| Crystal | Symmetry | Functional | Remark | Result |
|---|---|---|---|---|
| ThNbFeO6 | P-31c | ML-r2SCAN+U shifted to the HSE06 gap | - | n(E ⊥ c) at 589 nm 2.24 |
| TiCdInAg3W | P21/m | ML-r²SCAN | - | Re εr at 633 nm wavelength -0.5 |
| TbGaI4 | C2/m | ML-r2SCAN+rVV10 | 4f levels left out | estimated band gap in the presence of spin-orbit coupling 1.37 eV |
| Ba2CaCuGa2F14 | C2/c | ML-r2SCAN and HSE06 | - | integrated IR intensity (strongest peak) 526 km/mol |
| Ba16CuGe15Si16 | R3 | ML-r2SCANh | - | magnetization 0.012 T |
| Hf3Sn2CN4 | Cm | ML-r²SCAN | - | luminous transmittance of a 10 nm thick film 49.1 % |
| RuAl(110) on LaInO3(001) (orthorhombic perovskite structure) | - | ML-r2SCAN+rVV10 | this method failed a lab check | contact angle 102 deg |
| Zn0.375Cd0.625S0.4375Te0.5625/ZnTe on ZnTe(001) | - | ML-HSE06 with spin–orbit coupling | - | estimated band gap Eg of the second layer 2.00 eV |
| Re2LaB6 | P63/mmc | ML-r²SCAN | - | magnitude of the spin polarization at the Fermi level 2.5 % |
| TiPdRhPt | Pmmm | ML-r²SCAN | - | Im ε_inter at ħω = 2 eV 50.4 |
| Hf2GeAs | P4/mmm | ML-r²SCAN | - | ρλ 13.9 ×10⁻¹⁶ Ω m² |
| MoTaIr6 | P-6m2 | ML-r²SCAN | - | ρλ along the most favorable axis 11.0 ×10⁻¹⁶ Ω m² |
| SrCa2LaSe4 | Amm2 | ML-r2SCAN+rVV10 | - | C44 29.6 GPa |
| La3Ti6Zn11Cu3Pd8Rh3 | R3m | ML-r²SCAN | - | ρλ along the most favorable axis 18.0 ×10⁻¹⁶ Ω m² |
| C6H5O3PHf | Cc | ML-r2SCAN+rVV10 | - | C66 10.8 GPa |
| K4PbO4 | P-1 | ML-r2SCAN+rVV10 | - | C12 24 GPa |